Machine-learning estimates, not calculations

monoclinic HfO2, nearest-neighbor pair of a N interstitial and the O vacancy by ML-predicted HSE06 → binding energy with pair and constituents neutral 3.41 eV
bulk 2H-WSe2, Cl on Se's site next to Na on W's site by ML-predicted HSE06 → binding energy of the neutral pair 2.64 eV